Estimated by a model fitted to DFT

When a Ge–Nb defect pair (Ge(Mo)–Nb(Mo)) in 2H-MoS2 is calculated with ML-HSE06 (remark: shallow levels aren't counted), the (-1/-2) double acceptor level above the valence band is 0.66 eV.
When a vacancy–Be defect pair (V(N)–Be(i)) in 2H-AlN is calculated with ML-predicted HSE06 (remark: shallow levels aren't counted), the (+2/+1) double donor level above the valence band is 2.76 eV.
When a complex of a substitutional O impurity at the N site and vanadium in an interstitial position in wurtzite GaN is calculated with surrogate HSE06, the complex binding energy for (O(N)–vanadium(i))⁺⁴ from O(N)⁺¹ + vanadium(i)⁺³ (positive if bound) is -1.8 eV.
When a K–N defect pair (K(C)–N(i)) in 4H-SiC is calculated with ML-predicted HSE06, the complex binding energy for (K(C)–N(i))⁺² from K(C)⁺¹ + N(i)⁺¹ (positive if bound) is 1.98 eV.
When a Ga–W defect pair (Ga(Y)–W(Y)) in cubic Y2O3 in Ia-3 is calculated with ML-estimated HSE06, the complex binding energy for (Ga(Y)–W(Y))⁻¹ from Ga(Y)⁻¹ + W(Y)⁰ (positive if bound) is 0.88 eV.
When a Mg–Na defect pair (Mg(Si)–Na(i)) in low quartz (SiO2) is calculated with ML-HSE06 (remark: shallow levels aren't counted), the (+2/+1) double donor level above the valence band is 0.28 eV.
When Be on Al's site next to interstitial Ni in θ-Al2O3 in C2/m is calculated with estimated HSE06, the complex binding energy for n-type limit, EF = Ec (positive if bound) is 0.5 eV.
We ran ML-HSE06 on a Na–Re defect pair (Na(Hf)–Re(Hf)) in orthorhombic HfO2 (hafnium oxide) in Pca21 and found that its complex binding energy for (Na(Hf)–Re(Hf))⁻⁶ from Na(Hf)⁻³ + Re(Hf)⁻³ (positive if bound) is -1.15 eV.
We ran ML-estimated r2SCAN on Cr(i) migration in cubic ZnTe (zinc telluride) in F-43m (zinc-blende, doubly positive) and found that its migration barrier is 0.68 eV.
We ran ML-estimated HSE06 on a Be–Lu defect pair (Be(W)–Lu(W)) in 2H-WSe2 (remark: shallow levels aren't counted) and found that its (0/-1) acceptor level above the valence band is 0.47 eV.
When an Ag–Zn defect pair (Ag(Si)–Zn(Si)) in diamond cubic Si in Fd-3m is calculated with estimated HSE06, the complex binding energy for neutral defects (positive if bound) is 1.8 eV.
We ran ML-HSE06 on Mo migration by the interstitial mechanism in ZrO2 in P42/nmc (tetragonal, charge +3) and found that its migration barrier is 2.32 eV.
When a B–Se defect pair (B(Si)–Se(N)) in beta-Si3N4 in P63/m is calculated with estimated HSE06 (remark: shallow levels aren't counted), the (0/-2) transition level above the valence band is 5.37 eV.
We ran estimated HSE06 on Nb on Ga's site next to interstitial Mn in beta-Ga2O3 in C2/m (remark: shallow levels aren't counted) and found that its (+4/+3) transition level above the valence band is 1.91 eV.
We ran ML-HSE06 on I on Te's site next to interstitial Cd in zinc-blende CdTe in F-43m (remark: shallow levels aren't counted) and found that its (+3/+1) transition level above the valence band is 0.99 eV.
We ran estimated HSE06 on a Cd–Mn defect pair (Cd(La)–Mn(i)) in rhombohedral LaAlO3 and found that its complex binding energy for (Cd(La)–Mn(i))⁺¹ from Cd(La)⁻¹ + Mn(i)⁺² (positive if bound) is 1.25 eV.
When a Ga–Mn defect pair (Ga(Ge)–Mn(i)) in diamond-cubic Ge in Fd-3m is calculated with estimated HSE06 (remark: shallow levels aren't counted), the (+1/0) donor level below the conduction band is 0.2 eV.
We ran surrogate r2SCAN on Cd(i) migration in cubic BN in F-43m (zinc-blende, singly positive) and found that its migration barrier is 1.02 eV.
We ran surrogate HSE06 on a La–Ta defect pair (La(Ti)–Ta(Ti)) in rutile TiO2 (remark: shallow levels aren't counted) and found that its (+1/0) donor level above the valence band is 0.45 eV.
When Na on In's site next to Zr on Ga's site in InGaZnO4 in P2/m (an ordered alloy) is calculated with surrogate HSE06 (remark: shallow levels aren't counted), the (0/-1) acceptor level above the valence band is 0.62 eV.
We ran ML-estimated HSE06 on a Cl–Cr defect pair (Cl(C)–Cr(i)) in diamond (C) (remark: shallow levels aren't counted) and found that its (+3/+2) triple donor level above the valence band is 0.72 eV.
We ran ML-estimated HSE06 on a P–Na defect pair (P(Ge)–Na(i)) in zinc-blende SiGe (modeled as an ordered alloy) (remark: shallow levels aren't counted) and found that its (+2/0) transition level above the valence band is 0.77 eV.
We ran ML-HSE06 on an O–Re defect pair (O(F)–Re(Ca)) in fluorite CaF2 and found that its complex binding energy for neutral defects (positive if bound) is 3.78 eV.
When Ga on As's site next to interstitial Fe in zinc-blende GaAs in F-43m is calculated with estimated HSE06 (remark: shallow levels aren't counted), the (0/-1) acceptor level above the valence band is 0.64 eV.